Every entry in this file is a machine-learned estimate of what the listed functional would return, not a calculated or measured result. Some random noise has been added.

For the neutral-pair binding energy (positive when the pair is more stable than its separate neutral parts) of one Ru atom adsorbed on the sheet adjacent to one As atom in place of a host Mo atom in 1L MoS2, surrogate HSE06 hybrid DFT yields 3.36 eV.
Checked the surrogate HSE06 hybrid DFT binding energy of the complex (neutral pair from neutral constituents, positive = bound) for C on F's site next to Cl on F's site in CaF2 (Fm-3m) and got 0.7 eV.
The binding energy (neutral pair from neutral constituents, isolated defects minus complex) for Ag on Mo's site next to interstitial Cr in 2H-MoS2 (P63/mmc), according to surrogate HSE06 hybrid DFT, is about 2.3 eV.
Evaluating the pairing energy (energy cost of separating the pair) for neutral defects for the (Si_O–Ti_i) defect complex in monoclinic zirconium oxide (P21/c, no. 14) with surrogate HSE06 hybrid DFT gives about 1.6 eV.
For a Cr–vacancy defect pair (Cr_Hf–V_O) in ordered Hf0.5Zr0.5O2 (Pc, compositionally ordered alloy), we find the surrogate HSE06 hybrid DFT binding energy E_b (positive = bound) for neutral pair from neutral constituents to be about 3.36 eV.
The surrogate HSE06 hybrid DFT prediction for the Eb (positive if bound) for neutral defects of Niᵢ-Ag(Si) in zircon-type ZrSiO₄ is 6.13 eV.
